| formula | space group | case | theory | remark | result |
|---|---|---|---|---|---|
| Cu2 O6 Ru1 Sc1 | P2_1/c | - | ML-r2SCAN and HSE06 | - | static dielectric constant 30.1 |
| HfN (100)–monolayer MoTe2 interface | - | - | ML-r2SCAN+rVV10 with HSE06 band edges | this method failed a lab check | electron barrier 0.50 eV |
| glassy 29.6Ga2O3–59.2SnO2–11.3In2O3 (mol%) | - | - | ML-r2SCAN | a learned potential made the glass | static dielectric constant 13.8 |
| Ag2 Ge1 O3 | Cmc2_1 | - | ML-r2SCAN | - | electronic permittivity by r2SCAN 5.27 |
| Co1 F15 Fe4 | P2_1/m | - | ML-r2SCAN+U | - | formation energy -2.48 eV per atom |
| Fe2 Hf1 O5 | Pmc2_1 | (010) face | ML-r2SCAN | - | ionization potential 6.31 eV |
| Cs6NiBr8 | Fm-3m | - | ML-r2SCAN | - | mean lattice thermal conductivity with one isotope of each element at 300 K by the Boltzmann equation in r2SCAN 0.41 W/(m K) |
| Li2 Se8 Ti5 | C2/m | - | ML-r2SCAN | - | predicted band gap 0.00 eV |